Machine-learning estimates for real and hypothetical materials (not simulated directly):

Mg6Ta2Cu10ReW in P3m1
functional: ML-DFT-r2SCAN
current spin polarization: -7 %

orthorhombic SrYSn3 in No. 63
functional: ML-DFT-r2SCAN
dip position in the reflection spectrum: 530 nm

Ti4AgAlC2 in P63/mmc
functional: ML-DFT-r2SCAN
energy of the lowest-lying plasmon: 14 eV

tetragonal ordered MgIn0.2Ga0.8 in No. 123
functional: ML-DFT-r2SCAN
second-order elastic constant C12: 41 GPa